# Values estimated by a neural network for real and hypothetical materials (not first-principles results)

ML-r²SCAN run on a-Ge–Te–Se (28 at.% Ge, 32 at.% Te and 40 at.% Se) (remark: a learned potential made the glass) finished: ε(0) = 13.5
ML-r²SCAN run on amorphous Ta58W31Ti11 oxide (remark: a learned potential made the glass) finished: ε(0) = 16.8